Surrogate-model predictions

Calculations on cubic InP(100) covered by fcc Th(110) with ML-estimated r²SCAN+rVV10 (remark: this method failed a lab check: work of separation) yield a work of separation per unit area of 3.1 J/m². Calculations on rhombohedral RbHoSe2(10-14) covered by cubic TiRu(110) with ML-estimated r²SCAN+rVV10 (remark: this method failed a lab check: work of separation) yield a work of separation per unit area of 1.4 J/m². Calculations on fcc Al(111) covered by AuCu3-type TmIn3(111) with ML-estimated r²SCAN+rVV10 yield a work of separation per unit area of 1.6 J/m². With ML-estimated r²SCAN+rVV10, we obtain for monoclinic CoGe(110) covered by TiSi2(010) (Fddd) a work of separation per unit area of 3.6 J/m². Calculations on orthorhombic TlI(001) covered by monoclinic Cu2SiSe3(010) with ML-estimated r²SCAN+rVV10 yield a work of separation per unit area of 0.4 J/m². With ML-estimated r²SCAN+rVV10, we obtain for P-6m2 WC(10-10) on P4/mmm FePt(001) a work of separation per unit area of 5 J/m². With ML-estimated r²SCAN+rVV10, we obtain for rhombohedral Ni3Se2(10-11) covered by orthorhombic CrB(010) a work of separation per unit area of 3 J/m². Calculations on hexagonal AuSn(10-10) covered by cubic NbO(100) with ML-estimated r²SCAN+rVV10 yield a work of separation per unit area of 2.7 J/m².